Formula & Method & Remark & E$_{c}$ − E$_{F}$ at the interface [eV] \\
\hline
Si(100) covered by RuGa, with segregated S & ML-r2SCAN with HSE06 band edges & this method failed a lab check & 0.5 \\
CdS(000$\bar{1}$) covered by Pd$_{3}$B & ML-r2SCAN with HSE06 band edges & this method failed a lab check & 0.4 \\
Zr3Ir on Si(001) & ML-r2SCAN with HSE06 band edges & this method failed a lab check & 0.2 \\
O-terminated diamond(111) covered by Co & ML-r2SCAN with HSE06 band edges & this method failed a lab check & 3.8 \\
GaP(100) covered by IrSn$_{2}$ & ML-r2SCAN with HSE06 band edges & this method failed a lab check & 1.3 \\
PtAl2 on InGaP2(001) & ML-r2SCAN with HSE06 band edges & this method failed a lab check & 0.9 \\
AuGa on Ge(001) & ML-r2SCAN with HSE06 band edges & this method failed a lab check & 0.7 \\
GaSb(110) covered by ZrNi$_{2}$Si$_{2}$ & ML-r2SCAN with HSE06 band edges & this method failed a lab check & 0.3 \\
CdSe(000$\bar{1}$) covered by ZrRuSi & ML-r2SCAN with HSE06 band edges & this method failed a lab check & 0.2 \\
YC2 on SiGe(001) & ML-r2SCAN with HSE06 band edges & this method failed a lab check & 0.5 \\
BeTe(001) covered by AuCu & ML-r2SCAN with HSE06 band edges & this method failed a lab check & 1.9 \\
GaN(10$\bar{1}$0) covered by Ir & ML-r2SCAN with HSE06 band edges & this method failed a lab check & 1.5 \\
4H-SiC(0001) covered by Ni$_{2}$B & ML-r2SCAN with HSE06 band edges & this method failed a lab check & 1.5 \\
InAlP$_{2}$(001) covered by VNi$_{2}$ & ML-r2SCAN with HSE06 band edges & this method failed a lab check & 1.1 \\
VCo2Ga on SiGe(001) & ML-r2SCAN with HSE06 band edges & this method failed a lab check & 0.6 \\
Ge(111) covered by CaAl$_{2}$ & ML-r2SCAN with HSE06 band edges & this method failed a lab check & 0.5 \\
MgIn on ZnO(0001) & ML-r2SCAN with HSE06 band edges & this method failed a lab check & -0.3 \\
AlGaN$_{2}$(10$\bar{1}$0) covered by Re$_{2}$P & ML-r2SCAN with HSE06 band edges & this method failed a lab check & 1.5 \\
GaAs(110) covered by TiGe$_{2}$ & ML-r2SCAN with HSE06 band edges & this method failed a lab check & 0.5 \\
Si(111) covered by Sc$_{5}$Si$_{3}$, with segregated Cl & ML-r2SCAN with HSE06 band edges & this method failed a lab check & 0.2 \\
Ge(111) covered by RhPb$_{2}$ & ML-r2SCAN with HSE06 band edges & this method failed a lab check & 0.7 \\
O-terminated diamond(100) covered by Y$_{5}$Si$_{3}$ & ML-r2SCAN with HSE06 band edges & this method failed a lab check & 3.7 \\
ZnO(10$\bar{1}$0) covered by YSb & ML-r2SCAN with HSE06 band edges & this method failed a lab check & -0.2 \\
β-Ga$_{2}$O$_{3}$($\bar{2}$01) covered by Pt$_{2}$Sn$_{3}$ & ML-r2SCAN with HSE06 band edges & this method failed a lab check & 0.7 \\